| compound | symmetry | case | functional | remark | result |
|---|---|---|---|---|---|
| Pd2Ge deposited on H-terminated diamond(110) | - | - | ML-r2SCAN with HSE06 band edges | this method failed a lab check | n-type barrier height 4.91 eV |
| a-Al2O3 covered by Ga3Ru, with 7 interfacial O atoms per nm² | - | - | ML-r2SCAN meta-GGA | a learned potential made the glass | work per unit area to separate the interface without relaxation 2.39 J m-2 |
| ZrKCsS3 | C2/c | (1 1 1)-oriented surface | ML-r2SCAN+rVV10 | - | surface formation energy 0.38 J m-2 |
| C3H7N5O6 | P-1 | - | ML-HSE06 hybrid DFT | without LO-TO splitting | highest optical phonon frequency at Γ 3578 cm^-1 |
| tetragonal CuAl2(211)/hexagonal MoS2(0001) interface | - | - | ML-r2SCAN+rVV10 with HSE06 band edges | this method failed a lab check | n-type barrier height 0.49 eV |
| Hf2K2S5 | C2/m | - | ML-r2SCAN meta-GGA | - | high-frequency dielectric constant ε∞ (r2SCAN) 5.06 |
| ScYF6 | P-3 | - | ML-r2SCAN meta-GGA | - | K0 21.8 GPa |
| ZnTlKSiTe4 | C2/c | - | ML-r2SCAN meta-GGA | - | average lattice thermal conductivity κL at 300 K without isotope scattering (Boltzmann transport equation, r2SCAN) 0.269 W/(m·K) |
| VIrAgO6 | P-31c | neutral vacancy on the O sublattice, in the oxygen-rich limit | ML-r2SCAN meta-GGA | - | E_form 1.79 eV |
| Sc3TiZn4 | P4/mmm | - | ML-r2SCAN meta-GGA | - | K0 89 GPa |
| Cu13Ge2 | C2/m | - | ML-r2SCAN meta-GGA | - | modulus of rigidity (G) 46.8 GPa |
| stack with Ag oxide between amorphous SiO2 and amorphous HfO2 at a coverage of 10.9×10¹⁴ cations/cm² | - | - | ML-r2SCAN meta-GGA | a learned potential made the glass; this method failed a lab check; the HfO2 is largely crystalline | change in threshold voltage -0.945 V |